Machine-learning estimates, not calculations

ML-predicted r2SCAN+rVV10 gives R-3m Bi2Te3(0001) on Pa-3 RuTe2(111) an ideal work of separation (W_sep) of 0.43 J m⁻².
ML-predicted r2SCAN+rVV10 predicts that a CuPd(110) coating on TiAl-terminated antiperovskite-type Ti3AlC(111) (remark: this method has passed no lab check, and failed one on pairs that react) has a separation work of 4.4 J m⁻².
ML-predicted r2SCAN+rVV10 gives orthorhombic LaRh(001) on top of cubic ZrIr3(111) an ideal work of separation (W_sep) of 3.12 J m⁻².
ML-predicted r2SCAN+rVV10 gives α-MoGe2(001) on top of AlB2-type yttrium disilicide (11-20) an ideal work of separation (W_sep) of 2.5 J m⁻².
ML-predicted r2SCAN+rVV10 predicts that rhombohedral Sr3P2O8(01-12) on top of C-type holmium oxide (110) has an ideal work of separation (W_sep) of 1.6 J m⁻².
ML-predicted r2SCAN+rVV10 gives cubic zirconium carbide (100) on top of tin selenide (100) [Pnma] (remark: this method failed a lab check: work of separation) an ideal work of separation (W_sep) of 0.73 J m⁻².
ML-predicted r2SCAN+rVV10 predicts that tetragonal dimolybdenum boride (001) on top of orthorhombic Bi2TeO5(100) (remark: this method failed a lab check: work of separation) has an ideal work of separation (W_sep) of 2.89 J m⁻².
ML-predicted r2SCAN+rVV10 predicts that tetragonal K2MgH4(001) on top of orthorhombic strontium stannate (010) has an ideal work of separation (W_sep) of 1.88 J m⁻².
ML-predicted r2SCAN+rVV10 gives rock-salt indium monotelluride (111) on top of cubic LuMg(110) an ideal work of separation (W_sep) of 1.95 J m⁻².
ML-predicted r2SCAN+rVV10 predicts that cubic YPd3(100) on top of monoclinic Gd3BiO3(100) (remark: this method failed a lab check: work of separation) has an ideal work of separation (W_sep) of 2.26 J m⁻².
ML-predicted r2SCAN+rVV10 predicts that hexagonal dysprosium(0001) on top of monoclinic tantalum pentoxide (100) (remark: this method failed a lab check: work of separation) has an ideal work of separation (W_sep) of 2.61 J m⁻².
ML-predicted r2SCAN+rVV10 gives Fm-3m Pb(100) on Pnma Sr3GeO(100) (remark: this method failed a lab check: work of separation) an ideal work of separation (W_sep) of 0.95 J m⁻².